Machine-learning estimates for possibly hypothetical materials

an ML model of a dielectric-dependent hybrid with spin–orbit coupling run on La0.5Y0.5GaO3–K0.5Na0.5Ta0.5Sb0.5O3 heterointerface, pseudomorphic on Ba0.5Pb0.5TiO3(001) (remark: this method failed a lab check) finished: band offset CBM(K0.5Na0.5Ta0.5Sb0.5O3) − CBM(La0.5Y0.5GaO3) = -0.9 eV
an ML model of a dielectric-dependent hybrid with spin–orbit coupling run on β-Al0.5In0.5GaO3/β-Al0.5In0.25Ga1.25O3 on β-Al1.5Ga0.5O3(−201) (remark: this method failed a lab check) finished: band offset CBM(β-Al0.5In0.25Ga1.25O3) − CBM(β-Al0.5In0.5GaO3) = 0.3 eV
an ML model of a dielectric-dependent hybrid with spin–orbit coupling run on β-Al0.5In0.5GaO3–β-(Al0.125Ga0.875)2O3 heterointerface, pseudomorphic on β-AlIn0.25Ga0.75O3(001) (remark: this method failed a lab check) finished: band offset CBM(β-Al0.25Ga1.75O3) − CBM(β-Al0.5In0.5GaO3) = 0.3 eV
an ML model of a dielectric-dependent hybrid with spin–orbit coupling run on β-In0.25Ga1.75O3/β-Al1.5In0.5O3 on β-In0.5Ga1.5O3(001) (remark: this method failed a lab check) finished: band offset CBM(β-Al1.5In0.5O3) − CBM(β-In0.25Ga1.75O3) = 0.9 eV